Every entry in this file is a machine-learned estimate of what the listed functional would return, not a calculated or measured result. Some random noise has been added.

Checked the surrogate HSE06 full dissociation energy (cost of separating the cluster into a vacancy and individual dopants, all neutral) for a vacancy with one Mg and two Be on neighbouring lattice sites in germanium and got 2.4 eV.
What does surrogate HSE06 give for the neutral-state binding energy of an extra Ru atom between lattice sites immediately neighbouring Bi occupying one Ga site in GaN (P63mc)? 0.85 eV.
Here the best-site segregation energy (interface minus semiconductor interior) for the Y3Si5/Ge(110) interface with a substitutional Te atom (remark: an idealized interface) is given by surrogate r2SCAN as -3.5 eV.
This section concerns amorphous Sc0.9Al0.1O1.5 on Si(001) with one As atom in place of a host Si atom at the interface (remark: an idealized interface; a learned potential made the glass), whose dopant segregation energy (positive if the dopant prefers the semiconductor interior to every interface site) in surrogate r2SCAN is -0.7 eV.
Our surrogate r2SCAN estimate of the work of adhesion (energy per area to part the interface into relaxed surfaces, leaving the impurity where the energy is lower) for the interface between Ni(001) and TiO2-ended BaTiO3(001) (cubic perovskite structure) containing 5.0e14 atoms/cm² of C (remark: not checked against measurements) is 0.95 J/m2.
If you need the segregation energy (dopant energy at the best interface site minus that inside the semiconductor) for an extra Hf atom between lattice sites placed at the ZrH-on-Si(110) interface (remark: an idealized interface), surrogate r2SCAN gives -2.63 eV.
The table lists the surrogate r2SCAN segregation energy (final minus initial energy as the dopant leaves the semiconductor interior for the best interface site) for the GdSi2/Si(110) interface with the Sn_Si substitutional defect (remark: an idealized interface) as about -0.17 eV.
For SiGe (F-43m) with Be at a site normally held by Ge sitting right next to an extra F atom between lattice sites, we find the surrogate HSE06 pair binding strength (energy by which the neutral pair lies below its separate neutral constituents) to be 1.7 eV.
Question: For an interface between PtIn2 (relaxed from COD 9009697) and Ge(110) containing Nb at an interstitial site (remark: an idealized interface), what is the segregation energy per atom (most stable interface position minus a position inside the semiconductor) in surrogate r2SCAN? Answer: -2.3 eV.
With surrogate HSE06, the binding energy (energy released when two neutral defects form a neutral pair) for C (Fd-3m) containing the Li_i defect and the vanadium interstitial as nearest neighbours is about 3.1 eV.
Estimated segregation energy (best interface site versus semiconductor bulk, negative values favour pile-up) for Ti at an interstitial site at the interface of ZrGe on Ge(001) (remark: an idealized interface) (surrogate r2SCAN): -2.6 eV.
The defect-pair binding energy (all species neutral, positive for attraction) for the 1NN complex of interstitial Sc with a single Zr atom replacing C in diamond, according to surrogate HSE06, is 3.3 eV.
Next is SiGe, ordered as zinc blende (the real alloy is random) containing Sb substituting for Ge and the C-on-Ge substitution as nearest neighbours, where surrogate HSE06 puts the pair dissociation energy (energy needed to split the neutral pair into isolated neutral defects) at about 0.4 eV.
The total binding energy (energy released on assembling the neutral cluster from isolated neutral defects) for a dopant-vacancy complex of composition Mg3V in germanium, according to surrogate HSE06, is 3.34 eV.
Evaluating the segregation energy per atom (most stable interface position minus a position inside the semiconductor) for Ti at an interstitial site at the Ge(001) face beneath a layer of Eu (bcc) (remark: an idealized interface) with surrogate r2SCAN gives -2.75 eV.
Method: surrogate HSE06; property: pair stabilization energy (energy saved by combining two neutral defects into a neutral complex); structure: one Br atom in place of a host N atom in the first coordination shell of Li at a site normally held by B in BN (P63/mmc); value: 8.06 eV.
